# Output of a DFT surrogate for possibly hypothetical materials (not first-principles results)

With ML-r2SCAN meta-GGA, we obtain for ordered In2.5Al0.5Ag (space group I4/mmm) a shear modulus of elasticity of 10.0 GPa. With ML-r2SCAN meta-GGA, we obtain for MgK2Cl4 (space group Pnma) a shear modulus of elasticity of 5.8 GPa. With ML-r2SCAN meta-GGA, we obtain for Zn16GaSr2 (space group R3m) a shear modulus of elasticity of 45.8 GPa. With ML-r2SCAN meta-GGA, we obtain for NpS3 (space group P21/m) a shear modulus of elasticity of 16.5 GPa.